Surrogate-model predictions

1. quartz-type GeO2, Ge vacancy beside Mn at a Ge site: ML-predicted HSE06 pair binding energy at total charge -4 0.43 eV
2. ferroelectric orthorhombic HfO2, nearest-neighbor pair of a copper interstitial and phosphorus substituting for hafnium: ML-predicted HSE06 complex binding energy, P_Hf(+1) + Cu_i(+2) → P_Hf–Cu_i(+3) 0.64 eV
3. wurtzite AlN, Sn substituting for Al next to Zr in place of one Al atom: ML-estimated HSE06 association energy for Sn_Al(-1) + Zr_Al(0) → Sn_Al–Zr_Al(-1) 1.15 eV
4. 3C-SiC (space group F-43m), nearest-neighbour configuration of interstitial Ni and Sc on the C sublattice: ML-estimated HSE06 complex binding energy with E_F at mid-gap 1.28 eV